{"compound": "a-SiO2/a-HfO2 (Ho oxide layer)", "method": "ML-DFT (r2SCAN)", "remark": "a learned potential made the glass; this method failed a lab check; the HfO2 is largely crystalline", "ΔVth [V]": -0.34}
{"compound": "Ge2Ir18Pd16Ru3", "space_group": "No. 123", "method": "ML-DFT (r2SCAN)", "K0 [GPa]": 270}
{"compound": "Sr3SnTe4", "space_group": "No. 166", "method": "ML-r2SCAN+rVV10", "CBM effective mass [m_0]": 0.3}
{"compound": "Li9V5Si2O16", "space_group": "P-1", "method": "ML-r2SCAN+U and HSE06", "static dielectric constant κ": 13}